Machine-learning estimates, not calculations

YF3 (Pnma), mobile interstitial Se [0], orthorhombic | ML-r2SCAN | migration barrier 0.6 eV
BeO (P63mc), migration of interstitial Fe, wurtzite, charge +2 | ML-estimated r2SCAN | migration barrier 1.47 eV
SiO2 (P3221), As_O bound to a nearest-neighbour O vacancy, q = -1, α-quartz | surrogate r2SCAN | diffusion barrier 4.6 eV
In2O3 (Ia-3), silver migration by the interstitial mechanism, bixbyite, charge +2 | estimated r2SCAN | rate-limiting migration barrier 1.23 eV